Within ML-r2SCAN, SrAl₂In in Pnma is found to have a plasma frequency of 3.0 eV.